(116) CrIr₂Zn surface in I4/mmm, No. 139 / ML-r2SCAN / work function: 4.64 eV
melt-quenched amorphous HfAlSrOx (Hf:Al:Sr = 75:21:4) / ML-r2SCAN (remark: a learned potential made the glass) / low-frequency dielectric constant: 16.8
GaCuNi5Pd4Pt in I4/mmm, (301) surface / an ML model of the study of adsorption in HSE06 (starting from r2SCAN's structures) / energy of adsorption of H₂O from the Heyd–Scuseria–Ernzerhof (HSE06) functional: -0.46 eV
(0001) BInTa surface in P6̄m2, No. 187 / an ML model of the study of adsorption in HSE06 (starting from r2SCAN's structures) / adsorption energy E_ads of H at the HSE06 level: 0.16 eV
amorphous Zr59La29In12 oxide / ML-r2SCAN (remark: a learned potential made the glass) / low-frequency dielectric constant: 23.4
ordered In₀.₂₅Al₀.₇₅As in P4̄3m, No. 215, In vacancy (V_In) / ML-HSE06 (remark: further charges may be stable) / (0/−) defect level above the top of the valence band: 0.67 eV
AsBiSe in Pnma, No. 62 / ML-r2SCAN / elastic shear modulus: 18.3 GPa
Bi₂Te₃ monolayer/Ga(010) interface / ML-r2SCAN+rVV10 / unrelaxed separation energy per unit area: 0.71 J/m2
Ge₃N₄(101̄0) (P31c) contacted by Ti₃Al(0001) (P6₃/mmc) / ML-r2SCAN+rVV10 with HSE06 band edges (remark: this method failed a lab check) / electron barrier height: 1.06 eV
ReO₃/Si(111) / ML-r2SCAN / γ_int: -3.71 J/m2
MgO₆PtSr₃ in R3̄c, No. 167, vanadium atom occupying an O lattice site / ML-DD-RSH-CAM (remark: further charges may be stable) / (0/−) defect level above the top of the valence band: 3.65 eV
NaGdI4 in I41/a, (112) surface, from the bulk band edges / ML-HSE06 / ionization potential (IP): 7.13 eV
SrTiO3/Ba0.5Pb0.5TiO3 on BiInO3(001) / an ML model of a dielectric-dependent hybrid + spin-orbit coupling (remark: this method failed a lab check) / conduction-band edge of the second layer above that of the first layer: -0.25 eV
amorphous Si42Ge25Te33 / ML-r2SCAN+rVV10 (remark: a learned potential made the glass) / material density: 4.37 g/cm³
melt-quenched amorphous GeSrOx (Ge:Sr = 58:42) / ML-r2SCAN (remark: a learned potential made the glass) / ΔE_form: -2.54 eV atom⁻¹
Cu₂RhSc in P4, No. 75 / ML-r2SCAN / intraband plasma frequency: 3.34 eV
Cr₄La₄Ni₂O₁₈Os in P1, No. 1 / ML-r2SCAN+U / effective mass of electrons: 5.5 m_e
AgSbS₂ (silver antimony sulfide) in Cccm, No. 66, at 300 K / ML-r2SCAN+rVV10 / isotope-pure lattice thermal conductivity (LTC): 0.79 W m-1 K-1
ZrTi7N8 in Fm-3m, (110) surface / ML-r2SCAN / work function: 3.09 eV
melt-quenched amorphous Zr–H (76 at.% Zr and 24 at.% H, 2.341 g/cc) / ML-r2SCAN+rVV10 (remark: a learned potential made the glass) / per-atom formation energy: -0.10 eV atom⁻¹
interface of In₀.₁₂₅Ga₀.₈₇₅As₀.₁₂₅Sb₀.₈₇₅ with In₀.₉₃₇₅Ga₀.₀₆₂₅As₀.₆₂₅P₀.₃₇₅ on a (001) AlSb substrate / ML-HSE06 + spin-orbit coupling (remark: this method failed a lab check) / conduction-band edge of the second layer above that of the first layer: -0.46 eV
AlAs(110) (F4̄3m)/Nd₂O₂S(0001) (P3̄m1) interface / ML-r2SCAN+rVV10 (remark: this method failed a lab check) / work of separation W_sep: 1.11 J/m2
Fe₃V₄Zr in P4̄m2, No. 115 / ML-LDA / estimated VBM–CBM gap: 0.00 eV
melt-quenched amorphous Hf-Al-O-N (cation ratio Hf:Al = 96:4, N/(N+O) = 0.15) / ML-r2SCAN+rVV10 (remark: a learned potential made the glass) / per-atom formation energy: -3.39 eV atom⁻¹